Within ML-r2SCAN+rVV10 with HSE06 band edges, R-3m CaCN2(01-12) on I41/a ZrGeO4(001) is found to have a valence band step from ZrGeO4 to CaCN2 of 2.2 eV.
tantalum niobium zirconium yttrium oxide glass (Nb/(Ta+Nb+Zr+Y) = 0.22, Zr/(Ta+Nb+Zr+Y) = 0.22, Y/(Ta+Nb+Zr+Y) = 0.19) was studied in ML-r2SCAN (remark: a learned potential made the glass), where its dielectric constant κ (static) equals 21.
Within ML-r2SCAN and r2SCAN+rVV10, ZrCS3 (Pmc21) is found to have a high-frequency relative permittivity of 7.0.
Within ML-HSE06, Se-S-Si-As glass (37 at.% S, 16 at.% Si and 8 at.% As, balance Se) (remark: a learned potential made the glass) is found to have an estimated band gap E_g excluding band-tail states of 2.8 eV.
Within ML-r2SCAN+rVV10 with HSE06 band edges, 1L-InSe/NiAl (110) (remark: this method failed a lab check) is found to have an n-type Schottky barrier of 0.5 eV.
Within ML-r2SCAN with HSE06 band edges, Hf5Sn3 on β-Ga2O3(100) (remark: this method failed a lab check) is found to have an n-type Schottky barrier of 0.1 eV.
Zn18Ga2Ir (R-3) was studied in ML-r2SCAN, where its estimated electronic band gap equals 0.0 eV.
Within ML-r2SCAN, Mg2MnAu8 (C2/m) is found to have a G of 29 GPa.
Within ML-r2SCAN, Cu3SiO3 (P21) is found to have a Drude plasma frequency of 1.6 eV.
Within ML-r2SCAN+rVV10, the (0001) surface of Sn2Se3 (R-3) is found to have an electron work function of 4.8 eV.
Within ML-HSE06 with spin-orbit coupling where it matters, averaged at 300 K, over all directions, Mg9InGaP8 (P21/c) is found to have a HSE06 mean hole effective mass m_h* of 0.7 m₀.
Within ML-r2SCAN, a film of YPt3 on AlGaSb2 (001) is found to have an interface energy per unit area of -0.1 J/m2.